Machine-learning estimates, not calculations

With ML-estimated HSE06 hybrid DFT, we obtain for the Cu_i–Nb_Hf center in monoclinic HfO2 [P2_1/c, No. 14] a binding energy (positive if they attract) (Nb_Hf(-1) + Cu_i(+1) → Nb_Hf–Cu_i(0)) of 0.75 eV. With ML-predicted r2SCAN meta-GGA, we obtain for vacancy-assisted diffusion of substitutional S on C sites in SiC [F-43m, No. 216] (3C, singly negative) a migration barrier of 3.81 eV.